Approximate values from a learned model for known or invented materials (not first-principles results).

We ran ML-r2SCAN with HSE06 band edges on Mo2N on GaN(0001) (remark: this method failed a lab check) and found that its n-type Schottky barrier height is 1.0 eV. We ran ML-r2SCAN with HSE06 band edges on YGa2 on GaN(10-10) (remark: this method failed a lab check) and found that its n-type Schottky barrier height is 0.9 eV. We ran ML-r2SCAN with HSE06 band edges on an ErGa2/GaN(0001) stack (remark: this method failed a lab check; 4f levels left out) and found that its n-type Schottky barrier height is 0.8 eV. We ran ML-r2SCAN with HSE06 band edges on a V3Rh/4H-SiC(000-1) stack (remark: this method failed a lab check) and found that its n-type Schottky barrier height is 1.4 eV.